Surrogate-model predictions

{"formula": "film of rutile-type RuO2(100) on cubic BaS(100)", "xc": "surrogate r2SCAN+rVV10", "remark": "this method failed a lab check: work of separation", "work of interfacial separation [J m⁻²]": 0.94}
{"formula": "film of body-centered cubic Mo(110) on polar orthorhombic ZrO2(110)", "xc": "surrogate r2SCAN+rVV10", "remark": "this method failed a lab check: work of separation", "work of interfacial separation [J m⁻²]": 1.98}
{"formula": "film of rutile-type IrO2(100) on cubic Rb2Se(110)", "xc": "surrogate r2SCAN+rVV10", "remark": "this method failed a lab check: work of separation", "work of interfacial separation [J m⁻²]": 1.22}
{"formula": "film of rhombohedral Sb(01-15) on hexagonal LaGa2(0001)", "xc": "surrogate r2SCAN+rVV10", "work of interfacial separation [J m⁻²]": 1.94}
{"formula": "film of cubic LiZn(100) on monoclinic ZrS3(001)", "xc": "surrogate r2SCAN+rVV10", "remark": "this method failed a lab check: work of separation", "work of interfacial separation [J m⁻²]": 1.13}
{"formula": "Fm-3m YSb(100) on C2/m TiO(20-1)", "xc": "surrogate r2SCAN+rVV10", "work of interfacial separation [J m⁻²]": 1.24}
{"formula": "film of cubic TiC(100) on cubic perovskite RbCaF3(110)", "xc": "surrogate r2SCAN+rVV10", "remark": "this method failed a lab check: work of separation", "work of interfacial separation [J m⁻²]": 0.66}
{"formula": "film of cubic HfRu(111) on cubic MgPd(111)", "xc": "surrogate r2SCAN+rVV10", "work of interfacial separation [J m⁻²]": 4.5}